Estimated by a model fitted to DFT

According to ML-predicted HSE06, the F_O–Be_Hf pair in m-HfO2 has an E_bind (positive means attraction) for neutral pair from neutral constituents of 4.92 eV.
At the ML-estimated HSE06 level, the N_i–B_Ga pair in zinc-blende AsGa shows an E_bind (positive means attraction) for n-type limit, E_F = E_c of 0.72 eV.